ML estimates (not first-principles results)

[ML-r²SCAN] orthorhombic ZrCuSi2 [Cmcm]: Im ε_inter at ħω = 0.5 eV = 40
[ML-r²SCAN] monoclinic Mg2Ti2Pt3Rh [Pm]: Im ε_inter at ħω = 0.5 eV = 62
[ML-r²SCAN] cubic ZrCu4Sb [F-43m]: Im ε_inter at ħω = 0.5 eV = 42
[ML-r²SCAN] hexagonal MnRhSn [P63/mmc]: Im ε_inter at ħω = 0.5 eV = 27
[ML-r²SCAN] orthorhombic SrGa3P2Au [Cmmm]: Im ε_inter at ħω = 0.5 eV = 11
[ML-r²SCAN] tetragonal VRhRu4 [I-42d]: Im ε_inter at ħω = 0.5 eV = 174
[ML-r2SCAN+rVV10] triclinic SrCaMgGe2Bi3 [P-1]: Im ε_inter at ħω = 0.5 eV = 24
[ML-r²SCAN] Ti2Si2Ga [Cmmm]: Im ε_inter at ħω = 0.5 eV = 51